Estimates for ideal, clean interfaces

ML-estimated r²SCAN+rVV10 gives a rhombohedral MoS₂ (0001)/hexagonal GaN (0001)A stack a work of separation (WoS) of 0.67 J/m².
ML-estimated r²SCAN+rVV10 gives Cmcm InI(111) on Fm-3m CaF2(111) a work of separation (WoS) of 0.26 J/m².
ML-estimated r²SCAN+rVV10 gives Fm-3m Ni(100) on Pm-3m Cu3Au(100) a work of separation (WoS) of 3.99 J/m².
ML-estimated r²SCAN+rVV10 predicts that a monoclinic CuAl (101̄)/hexagonal Cr₂AlC (0001) stack has a work of separation (WoS) of 3.96 J/m².
ML-estimated r²SCAN+rVV10 gives Sr(111) on RuO2(100) (rutile structure) (remark: this method has passed no lab check, and failed one on pairs that react) an interfacial cleavage energy of 3.24 J/m².
ML-estimated r²SCAN+rVV10 predicts that a tetragonal Mo₃B₂ (100)/orthorhombic Cu₃AsS₄ (110) stack (remark: this method failed a lab check: work of separation) has a work of separation (WoS) of 2.99 J/m².
ML-estimated r²SCAN+rVV10 predicts that a monoclinic NbSe₃ (001)/cubic Ge (110) stack (remark: this method failed a lab check: work of separation) has a work of separation (WoS) of 1.08 J/m².
ML-estimated r²SCAN+rVV10 predicts that Fm-3m Cu(110) on P63/mcm Ti5Si3(0001) has a work of separation (WoS) of 3.66 J/m².
ML-estimated r²SCAN+rVV10 predicts that an anti-ThCr2Si2-type Gd₂BiO₂ (101)/hexagonal Zr₅Si₃ (0001) stack has a work of separation (WoS) of 2.3 J/m².
ML-estimated r²SCAN+rVV10 predicts that a tetragonal NbPd₃ (101)/tetragonal Pd₄S (110) stack has a work of separation (WoS) of 4.92 J/m².
ML-estimated r²SCAN+rVV10 gives a cubic Pd₃Sn (111)/cubic CsCl (110) stack (remark: this method failed a lab check: work of separation) a work of separation (WoS) of 0.52 J/m².
ML-estimated r²SCAN+rVV10 predicts that an α-Co₂Si (101)/cubic Li₂Se (111) stack (remark: this method failed a lab check: work of separation) has a work of separation (WoS) of 1.07 J/m².